Estimated by a model fitted to DFT

At the ML-estimated r²SCAN+rVV10 level, the KSmS$_{2}$ (0001)/Rb$_{2}$PtS$_{2}$ (011) interface shows a work of separation per unit area of 0.5 J m⁻². According to ML-estimated r²SCAN+rVV10, the Nb$_{5}$Se$_{4}$ (110)/Ti$_{3}$AlN (110) interface has a work of separation per unit area of 2.6 J m⁻². According to ML-estimated r²SCAN+rVV10, the PdSb$_{2}$ (110)/RuSb$_{2}$ (110) interface (remark: this method failed a lab check: work of separation) has a work of separation per unit area of 1.79 J m⁻². According to ML-estimated r²SCAN+rVV10, the Zr$_{5}$Te$_{4}$ (110)/Co$_{2}$MnAl (100) interface has a work of separation per unit area of 1.97 J m⁻². At the ML-estimated r²SCAN+rVV10 level, the Ta$_{2}$C (10$\bar{1}$0)/BaMg$_{2}$As$_{2}$ (0001) interface (remark: this method failed a lab check: work of separation) shows a work of separation per unit area of 2.44 J m⁻². At the ML-estimated r²SCAN+rVV10 level, the AgMg (110)/TiAl-ended antiperovskite-type Ti$_{3}$AlC (001) interface (remark: this method has passed no lab check, and failed one on pairs that react) shows an interface separation energy of 2.09 J m⁻². At the ML-estimated r²SCAN+rVV10 level, the Na (110)/rutile-type SnO$_{2}$ (110) interface (remark: this method failed a lab check: a work of adhesion's change between two substrates) shows an interface separation energy of 1.85 J m⁻². According to ML-estimated r²SCAN+rVV10, the Hf$_{3}$AlN (021)/Tc (10$\bar{1}$1) interface has a work of separation per unit area of 5.21 J m⁻².